{"compound": "Bi8As7P", "space_group": "F-43m", "system": "Bi migration by the vacancy mechanism, charge: 3, path: the easiest", "method": "ML-HSE06 on a learned potential's paths", "migration barrier [eV]": 1.3}
{"compound": "YTaO4", "space_group": "P2/c", "system": "oxygen vacancy migration, ion charge: -2, path: the easiest", "method": "ML-r2SCAN on a learned potential's paths", "migration barrier [eV]": 1.0}
{"compound": "ZnVSi2O6", "space_group": "C2/c", "system": "zinc vacancy migration, ion charge: 1, path: the easiest", "method": "ML-HSE06 on a learned potential's paths", "migration barrier [eV]": 1.2}
{"compound": "KThSe2F", "space_group": "P21/m", "system": "potassium vacancy migration, ion charge: 1, path: the easiest", "method": "ML-r2SCAN+rVV10 on a learned potential's paths", "migration barrier [eV]": 0.8}